Estimated by a model fitted to DFT

{"formula": "I-4 Ni3P(110) on Pnma NiGe(101)", "xc": "ML-estimated r2SCAN+rVV10", "interface separation energy [J m-2]": 3.29}
{"formula": "cubic MgAg(110) covered by TaN(10-10) [P-62m]", "xc": "ML-estimated r2SCAN+rVV10", "interface separation energy [J m-2]": 2.73}
{"formula": "tetragonal Ti5Te4(110) covered by δ-Ni2Si(001)", "xc": "ML-estimated r2SCAN+rVV10", "interface separation energy [J m-2]": 1.67}
{"formula": "cubic AlSb(110) covered by cubic TaC(100)", "xc": "ML-estimated r2SCAN+rVV10", "remark": "this method failed a lab check: work of separation", "interface separation energy [J m-2]": 0.93}
{"formula": "cubic ZnSe2(100) covered by cubic TaN(100)", "xc": "ML-estimated r2SCAN+rVV10", "remark": "this method failed a lab check: work of separation", "interface separation energy [J m-2]": 1.7}
{"formula": "cubic LaTe(100) covered by L21 Co2FeAl(100)", "xc": "ML-estimated r2SCAN+rVV10", "interface separation energy [J m-2]": 2.38}
{"formula": "Fd-3m Pd13Te3(100) on P63/mmc Be(10-11)", "xc": "ML-estimated r2SCAN+rVV10", "interface separation energy [J m-2]": 3.5}
{"formula": "perovskite YScO3(100) covered by cubic GaP(100)", "xc": "ML-estimated r2SCAN+rVV10", "interface separation energy [J m-2]": 1.13}
{"formula": "Fm-3m PtIn2(111) on P63/mmc Ti2AlC(0001)", "xc": "ML-estimated r2SCAN+rVV10", "interface separation energy [J m-2]": 2.96}
{"formula": "Cmce Ga(100) on P-6m2 GaSe(0001)", "xc": "ML-estimated r2SCAN+rVV10", "remark": "this method failed a lab check: work of separation", "interface separation energy [J m-2]": 0.36}
{"formula": "Au(001) on SrF2(111) (fluorite structure)", "xc": "ML-estimated r2SCAN+rVV10", "remark": "this method failed a lab check: a work of adhesion's change between two substrates", "work of interfacial separation per unit area [J m-2]": 0.48}
{"formula": "cubic LaTe(100) covered by cubic ThN(100)", "xc": "ML-estimated r2SCAN+rVV10", "interface separation energy [J m-2]": 1.01}